# Surrogate-model predictions for real and hypothetical materials

Compound & Theory & Remark & Reversible work per unit area to separate the interface into two free surfaces [J/m²] \\
\hline
bismuth oxide (010)–indium (101) interface & ML-r²SCAN+rVV10 & this method failed a lab check & 0.5 \\
Hf-ended strontium hafnate (101)–bismuth (0001) interface & ML-r²SCAN+rVV10 & this method failed a lab check & 0.5 \\
corundum-type gallium oxide (0001)–niobium (110) interface & ML-r²SCAN+rVV10 & this method failed a lab check & 2.2 \\
TiAl(101) on Ga2O3(100) (β-gallia structure) & ML-r²SCAN+rVV10 & this method failed a lab check & 1.3 \\
barium tungstate (001)–zinc (0001) interface & ML-r²SCAN+rVV10 & this method failed a lab check & 0.4 \\
tantalum monoboride (101)–nickel (001) interface & ML-r²SCAN+rVV10 & this method failed a lab check & 4.7 \\
Cr(110) on Ta2B(101) (CuAl2 structure) & ML-r²SCAN+rVV10 & this method failed a lab check & 4.4 \\
Si-ended trivanadium silicide (111)–titanium aluminide (101) interface & ML-r²SCAN+rVV10 & this method failed a lab check & 3.6 \\
diniobium carbide (01−11)–CuZn (110) interface & ML-r²SCAN+rVV10 & this method failed a lab check & 3.0 \\
B-ended molybdenum diboride (0001)–thallium (0001) interface & ML-r²SCAN+rVV10 & this method failed a lab check & 1.5 \\
strontium stannate (001)–ruthenium aluminide (110) interface & ML-r²SCAN+rVV10 & this method failed a lab check & 2.3 \\
barium oxide (110)–Cu$_3$Au (111) interface & ML-r²SCAN+rVV10 & this method failed a lab check & 1.1 \\